# Values estimated by a neural network for real and hypothetical materials

Task: estimate the ML-HSE06 with spin–orbit coupling result for the In0.6875Al0.3125As0.875P0.125/InAlP (62.5% In) heterojunction on In0.625Al0.375As(001) (remark: this method failed a lab check).
Answer: CBO (second layer − the first layer) 0.47 eV

Task: estimate the ML-HSE06 with spin–orbit coupling result for the In0.125Al0.125Ga0.75As/Al0.9375Ga0.0625As0.8125P0.1875 heterojunction on GaAs(001) (remark: this method failed a lab check).
Answer: CBO (second layer − the first layer) 0.07 eV